Q: What does ML-HSE06, on the structure from r2SCAN+rVV10 give for InMoO6 (space group C2/m, no. 12)?
A: The electronic contribution to the relative permittivity at the HSE06 level is 3.4.

Task: estimate the ML-HSE06 result for Rb2LiMnO4 (space group P2_1/m, no. 11).
Answer: ε_∞ 2.8

Q: What does ML-HSE06 give for MgHf4N6 (space group C2/m, no. 12)?
A: The ε_∞ is 7.3.

Task: estimate the ML-r2SCAN result for BaTiF6 (space group R-3m, no. 166).
Answer: electronic dielectric permittivity ε_el (r2SCAN meta-GGA) 2.6